Surrogate-model predictions

baddeleyite-type HfO<sub>2</sub>, As<sub>O</sub>–W<sub>Hf</sub> complex / ML-HSE06 / binding energy (energy cost of separating the pair) for (As<sub>O</sub>–W<sub>Hf</sub>)<sup>2-</sup> from As<sub>O</sub><sup>1-</sup> + W<sub>Hf</sub><sup>1-</sup> 0.76 eV